Neural-network predictions for known or invented materials (not calculations).

Ti3Mn8AlGa4O24 (P3) / ML-r2SCAN+U (remark: without LO-TO splitting) / highest zone-center phonon frequency 730 cm⁻¹
Rb2Ag2SiTe4 (Fmm2) / ML-HSE06 / predicted band gap 1.61 eV